Formula & Symmetry & Method & Result \\
\hline
Ir5PdAg6 & Cmmm & ML-r2SCAN & average sound velocity 2.27 km s⁻¹ \\
Zn3Ni3W2N8 & I-42m & ML-DD-r2SCANH with spin-orbit coupling & DD-r²SCANH direct–fundamental gap difference Eg,dir − Eg 0.226 eV \\